Machine-learning estimates, not calculations

Crystal, Space group, System, Theory, Remark, Result
β-Ga2O3, C2/m, Hf on Ga's site next to Te on O's site, ML-predicted hybrid DFT (HSE06), shallow levels aren't counted, (3+/5+) level relative to the valence band maximum 0.62 eV
HfO2, Pca21, Na on Hf's site next to W on Hf's site, ML-hybrid DFT (HSE06), -, pair binding energy for Na_{Hf}^3- + W_{Hf}^- → (Na_{Hf}–W_{Hf})^4- (energy released on pairing) -0.3 eV
beta-CSi, -, Mg–Mn complex (Mg_{C}–Mn_{i}), ML-predicted hybrid DFT (HSE06), -, pair binding energy for Mg_{C}^+ + Mn_{i}^2+ → (Mg_{C}–Mn_{i})^3+ (energy released on pairing) 1.57 eV
ceria (CeO2), Fm-3m, Ge on Ce's site next to interstitial Co, surrogate hybrid DFT (HSE06), -, pair binding energy for Ge_{Ce}^2- + Co_{i}^0 → (Ge_{Ce}–Co_{i})^2- (energy released on pairing) 1 eV
TaC, Fm-3m, "Mo migration by the vacancy mechanism, rock-salt, on Ta's site, paired with a vacancy of Ta", ML-estimated DFT (r2SCAN), -, migration barrier 5.09 eV
InP, -, defect pair of a S dopant on a P site and an interstitial vanadium atom, ML-hybrid DFT (HSE06), shallow levels aren't counted, (2+/3+) level's depth below the conduction band minimum 1.09 eV
hafnon (HfO4Si), -, Mo–vacancy complex (Mo_{Hf}–Vac_{O}), surrogate hybrid DFT (HSE06), -, pair binding energy for Mo_{Hf}^0 + Vac_{O}^0 → (Mo_{Hf}–Vac_{O})^0 (energy released on pairing) 0.9 eV
bixbyite In2O3, Ia-3, Sc on In's site next to interstitial N, ML-predicted hybrid DFT (HSE06), -, pair binding energy for Sc_{In}^0 + N_{i}^- → (Sc_{In}–N_{i})^- (energy released on pairing) 0.41 eV